| formula | method | remark | n-type barrier height [eV] |
|---|---|---|---|
| TiN(110)–ML WS₂ interface | ML-r2SCAN+rVV10 with HSE06 band edges | this method failed a lab check | 0.32 |
| TiN(100)–ML ZrSe₂ interface | ML-r2SCAN+rVV10 with HSE06 band edges | this method failed a lab check | 0.18 |
| Cu₃Au(111)–ML WSe₂ interface | ML-r2SCAN+rVV10 with HSE06 band edges | this method failed a lab check | 0.73 |
| IrO₂(110)–ML WSe₂ interface | ML-r2SCAN+rVV10 with HSE06 band edges | this method failed a lab check | 1.75 |
| HfSiS–ML GaSe interface | ML-r2SCAN+rVV10 with HSE06 band edges | this method failed a lab check | 1.40 |
| monolayer α-In2Se3 (tetrahedral In down) on Ni(100) | ML-r2SCAN+rVV10 with HSE06 band edges | this method failed a lab check | 0.23 |
| In(101)–ML HfS₂ interface | ML-r2SCAN+rVV10 with HSE06 band edges | this method failed a lab check | 0.24 |
| Bi(0001)–ML PbI₂ interface | ML-r2SCAN+rVV10 with HSE06 band edges | this method failed a lab check | -0.09 |